Estimated by a model fitted to DFT

monoclinic HfO2, nearest-neighbor pair of a N atom at an interstitial site and In at a Hf site
functional: surrogate HSE06
remark: shallow levels aren't counted
transition level above valence band (-2/-4): 3.92 eV

zinc-blende GaSb, B_Ga–V_Ga complex in charge state -1
functional: estimated HSE06
energy barrier for diffusion (excluding formation): 2.1 eV

β-Ga2O3, complex of Mo at a Ga site and an extra, interstitial O atom
functional: ML-estimated HSE06
neutral binding energy: 1.49 eV

wurtzite ZnO, Cl substituting for O in the first coordination shell of a single C atom replacing O
functional: surrogate HSE06
energy lowering upon pairing, C_O(0) + Cl_O(+1) → C_O–Cl_O(+1): 0.23 eV

c-Si, Te on Si's site next to interstitial Cu
functional: ML-HSE06
remark: shallow levels aren't counted
ε(+2/+1) above the valence band maximum: 0.32 eV

monoclinic ZrO2, interstitial Se carrying total charge 0
functional: estimated r2SCAN
rate-limiting migration barrier: 1.85 eV

anatase TiO2 (I41/amd), Na on the Ti sublattice adjacent to Ta occupying one Ti site
functional: estimated HSE06
remark: shallow levels aren't counted
transition level for +1/0 relative to the VBM: 1.07 eV

4H-SiC (P63mc), complex of As replacing a Si atom and Mg substituting for Si
functional: surrogate HSE06
remark: shallow levels aren't counted
(0/-1) level measured from the valence band maximum: 0.8 eV

zircon (ZrSiO4), La on the Si sublattice in the first coordination shell of the Ge_Si substitutional defect
functional: ML-HSE06
remark: shallow levels aren't counted
E(+2/+1) − E_VBM: 0.3 eV

GeO2 (P3121), vacancy-mediated I diffusion, α-quartz, on O's site, paired with a vacancy of O, charge +1
functional: estimated r2SCAN
migration enthalpy: 3.43 eV

rhombohedral LaAlO3 (R-3c), Zr occupying one La site next to the Be_i defect
functional: surrogate HSE06
binding energy of the +3 complex: 0.21 eV

rock-salt MgO, complex of substitutional lithium on the magnesium sublattice and yttrium at a magnesium site
functional: estimated HSE06
remark: shallow levels aren't counted
transition level above valence band (+1/0): 0.05 eV

In2O3 (Ia-3), P_i [-1], bixbyite
functional: estimated HSE06
diffusion barrier: 1.77 eV

zinc-blende GaAs, Fe on the Ga site paired with O replacing an As atom
functional: ML-predicted HSE06
binding energy when E_F lies at the valence band's top: 0.45 eV

wurtzite AlN (P63mc), extra, interstitial O atom beside an extra, interstitial C atom
functional: ML-predicted HSE06
remark: shallow levels aren't counted
energy of the -2/-4 transition above the valence band top: 4.77 eV

orthorhombic Si2N2O, P on Si's site next to Se on O's site
functional: ML-HSE06
binding energy (attraction positive) for P_Si(-1) + Se_O(0) → P_Si–Se_O(-1): 1.45 eV

InGaZnO4 (P2/m), nearest-neighbour pair of interstitial Fe and Si at a site normally held by Ga, an ordered alloy
functional: ML-HSE06
remark: shallow levels aren't counted
thermodynamic +2/+1 level above the valence band: 2.45 eV

hexagonal La2O3 (P-3m1), arsenic substituting for lanthanum next to zirconium on the lanthanum site
functional: ML-estimated HSE06
remark: shallow levels aren't counted
+1/-1 thermodynamic level below the CBM: 1.62 eV

zinc-blende CdTe, Cd-site Sr with an adjacent Cd vacancy, q = -2
functional: ML-r2SCAN
hopping barrier for long-range diffusion: 1.53 eV

diamond-cubic Ge (Fd-3m), Bi_Ge-V_Ge pair
functional: ML-estimated HSE06
pair binding energy at total charge -2: 1.64 eV

zinc-blende BAs, Br interstitial, q = +1
functional: ML-predicted r2SCAN
migration barrier: 1.78 eV

rutile SnO2, Na interstitial beside a Mo atom occupying a Sn site
functional: ML-estimated HSE06
remark: shallow levels aren't counted
ε(+3/+2) measured down from the conduction band edge: 1.15 eV

corundum (Al2O3), Ge occupying one Al site paired with the Fe_Al substitutional defect at nearest-neighbour distance
functional: estimated HSE06
pair binding energy at total charge 0: 0.64 eV

garnet Y3Al5O12, B_i, q = -1
functional: ML-predicted r2SCAN
migration enthalpy: 1.26 eV